Estimated by a model fitted to DFT

monoclinic ZrO2, first-neighbour pair formed by an extra Li atom between lattice sites and an interstitial Mn atom by ML-estimated HSE06 -> neutral-state association energy 0.99 eV
SiGe, ordered as zinc blende (the real alloy is random), extra Cu atom between lattice sites in the first coordination shell of Al occupying one Ge site by ML-estimated HSE06 -> binding energy (positive if they attract) (Al_Ge(-1) + Cu_i(+1) → Al_Ge–Cu_i(0)) 0.56 eV
wurtzite AlN, W substituting for Al with Y substituting for Al as its nearest neighbour by ML-estimated HSE06 -> pair binding energy (W_Al(+3) + Y_Al(0) → W_Al–Y_Al(+3)) 0.06 eV
rutile SnO2, single Mn atom replacing Sn and Mg on the Sn sublattice on neighbouring sites by ML-predicted HSE06 -> binding energy, neutral complex from neutral partners 1.45 eV
HfO2 (space group Pca21), nearest-neighbour configuration of Sr at a site normally held by Hf and Na at a site normally held by Hf by ML-HSE06 -> binding energy for Na_Hf(-1) + Sr_Hf(-2) → Na_Hf–Sr_Hf(-3) 0.48 eV
HfSiO4 (space group I41/amd), C on O's site next to interstitial Co by ML-estimated HSE06 -> neutral complex dissociation energy 4.62 eV
β-Ga2O3, Al on Ga's site next to Fe on Ga's site by estimated HSE06 -> energy released by the reaction Al_Ga(0) + Fe_Ga(-1) → Al_Ga–Fe_Ga(-1) 0.01 eV
α-quartz SiO2, interstitial H with the Se_O substitutional defect as its nearest neighbour by estimated HSE06 -> fixed-charge binding energy for Se_O(+1) + H_i(+1) → Se_O–H_i(+2) -0.92 eV
zinc-blende CdTe, La substituting for Cd as a nearest neighbour of substitutional W on the Cd site by ML-estimated HSE06 -> binding energy when E_F lies at the valence band's top -0.39 eV
HfZrO4 (space group Pc), La_Hf-Na_Zr complex, an ordered alloy by ML-predicted HSE06 -> binding energy (positive if they attract) (La_Hf(0) + Na_Zr(+1) → La_Hf–Na_Zr(+1)) 0.85 eV
3C-SiC, Cd_C-Pd_Si complex by ML-estimated HSE06 -> energy released by the reaction Cd_C(+1) + Pd_Si(+1) → Cd_C–Pd_Si(+2) 1.82 eV
bixbyite In2O3, Y on In's site next to Zn on In's site by estimated HSE06 -> binding energy (positive if they attract) (Fermi level at the conduction band's bottom) 0.08 eV